According to ML-r2SCAN meta-GGA, a Nb3Au/GaN (000-1) Schottky contact has an interfacial energy of 0.76 J m⁻².
According to ML-HSE06 hybrid DFT, orthorhombic LiCr2Co2Se5 in Pmm2, orthorhombic has an estimated E_gap of 0.58 eV.
At the ML-r2SCAN meta-GGA level, rhombohedral PbSi2GeO6 in R3, rhombohedral shows an ion-clamped dielectric constant (r²SCAN) of 3.60.
According to ML-r2SCAN+rVV10, WSe2 (0001) [P6_3/mmc] covered by Ar (110) [Fm-3m] (remark: this method failed a lab check) has a W_sep of 0.13 J m⁻².
According to ML-r2SCAN meta-GGA, amorphous Sr32Ti31Al20Hf17 oxide (remark: a learned potential made the glass) has a low-frequency dielectric constant of 15.0.
According to ML-r2SCAN+U, the (1 0 0) surface plane of triclinic K4CoO4 in P-1, triclinic (from the bulk band edges) has an ionization potential (IP) of 3.07 eV.
At the ML-r2SCAN, quasi-harmonic to first order level, tetragonal Sc3Mn3GaFe2Ge6 in I-4m2, tetragonal shows a mean linear thermal expansion coefficient at 300 K from r2SCAN of 13.7 ppm/K.
At the ML-r2SCAN meta-GGA level, 23.5Ga2O3·38.3ZnO·19.8WO3·18.5SnO2 glass (remark: a learned potential made the glass) shows a low-frequency dielectric constant of 12.7.
According to ML-HSE06 hybrid DFT, monoclinic Ca3Cu2GdSi3O15 in C2/m, monoclinic has an estimated E_gap of 0.85 eV.
At the ML-r2SCAN+rVV10 level, a film of CuPd (110) on Ti-terminated Ti2AlC (0001) (211 MAX type) (remark: this method failed a lab check) shows a W_sep of 4.95 J m⁻².
According to ML-r2SCAN+rVV10, K2CeBr2Cl4 in C2/m has a formation energy of -2.20 eV per atom.
According to an ML model of a dielectric-dependent hybrid + SOC, the β-Al0.75In0.5Ga0.75O3/β-Ga1.5Al0.5O3 heterojunction (substrate: β-Al0.5Ga1.5O3(−201)) (remark: this method failed a lab check) has a band offset VBM(β-Al0.75In0.5Ga0.75O3) − VBM(β-Al0.5Ga1.5O3) of 0.38 eV.
At the ML-r2SCAN meta-GGA level, tetragonal Y4CoZn3 in P4/mmm, tetragonal shows an estimated E_gap of 0.00 eV.
At the ML-r2SCAN meta-GGA level, tetragonal LaMnSi in P4/nmm, tetragonal shows a room-temperature resistivity of 130 μΩ·cm.
At the ML-r2SCAN meta-GGA level, hexagonal LiMgHfB6 in P-6m2, hexagonal shows a shear modulus μ of 123 GPa.
At the ML-r2SCAN meta-GGA level, the (10-10) surface plane of hexagonal CaSe in P6_3/mmc, hexagonal shows a surface energy per unit area of 0.62 J m⁻².
According to ML-r2SCAN+rVV10, the (1 0 0) surface plane of orthorhombic AcBiS3 in Pnma, orthorhombic has an ionization potential (IP) of 5.69 eV.
According to ML-r2SCAN with HSE06 band edges, an Ir/3C-SiC (001) Schottky contact (remark: this method failed a lab check) has a barrier height ΦBn of 0.85 eV.
At the ML-r2SCAN+rVV10 level, monolayer PtSe2 on Au(100) shows an unrelaxed work of separation W_sep of 0.90 J m⁻².
According to ML-r2SCAN+rVV10 with HSE06 band edges, TiAl(101) on WO3(001) (monoclinic tungsten trioxide structure) has a barrier height ΦBn of -0.02 eV.
According to ML-r2SCAN meta-GGA, Mg3Cu2 in P4/mbm has a formation energy of -0.03 eV per atom.
According to ML-r2SCAN+rVV10, the (110) surface of Al2Mn3 in I4/mmm has a vacuum work function of 4.53 eV.
At the ML-r2SCAN meta-GGA level, crystalline WAlN2 in contact with a-HfO2, with 7 O/nm² at the interface (remark: a learned potential made the glass) shows an unrelaxed work of separation of 4.71 J m⁻².
According to ML-r2SCAN meta-GGA, the (1 1 0) surface plane of orthorhombic Rb2Al2Si3O10 in Fdd2, orthorhombic has a surface energy per unit area of 1.18 J m⁻².